Surrogate-model predictions for possibly hypothetical materials (not first-principles results)

1. CaAg2WS4 (space group P-1): ML-r²SCAN+rVV10 m_e* 1.07 m0
2. trigonal Cu2ScAlO4 (space group No. 164): ML-HSE06 with spin-orbit coupling where it matters, over all directions m_e* 0.72 m0
3. monoclinic LiPSe2 (space group No. 9): ML-r²SCAN m_e* 0.44 m0
4. tetragonal Cs4PoH2F2 (space group No. 82): ML-r²SCAN+rVV10 m_e* 0.56 m0